P63/mmc Co(0001) on R3m InGaZnO4(11-20) was studied in ML-r2SCAN+rVV10 with HSE06 band edges (remark: this method failed a lab check), where its electron barrier equals 0.17 eV.
Within ML-HSE, MnInTiCl₆ (space group Pbcn, no. 60) is found to have a predicted band gap of 2.41 eV.